Estimates, from a fitted model

Columns: ML-estimated Debye characteristic temperature [K]; ML-estimated mean atomic volume [Å³]; ML-estimated formation enthalpy [eV/atom]; ML-estimated bulk modulus B [gigapascals]; ML-estimated melting point [K]
MgMo₃: 401 16.2 0.06 181 1876
Hf₅LuAl₂: 257 21 -0.32 100 1892
Na₈SiS₆: 316 22 -1.29 31.1 1152
Ti₀.₆Co₀.₄S₁.₃₃: 423 16.0 -1.21 85 1408
ordered EuSn₀.₅Si₁.₅: 275 23 -0.58 59 1376
Nb₃Pd₀.₁₉Rh₀.₈₁: 365 16.9 -0.25 219 1965
PrIrGe: 237 21 -0.90 127 1861
GdAgPt₂: 234 18.3 -0.73 140 1830
EuMnGe: 252 23 -0.57 49.5 1394
Nd₂Hg₂S₅: 209 24 -1.41 59 1324
Tm₆CoBi₂: 190 26 -0.60 62 1553
VSn₃: 245 22 -0.07 73 1009
BaGeO₂ (space group P2₁/c, no. 14): 265 18.7 -2.30 56 1354
CaAl₄Si₂Ir (space group P4/mmm, no. 123): 441 17.7 -0.58 102 1569
Rh₄C₇: 523 9.9 0.33 246 1570
K₄SnS₄: 200 30 -1.27 19.6 1028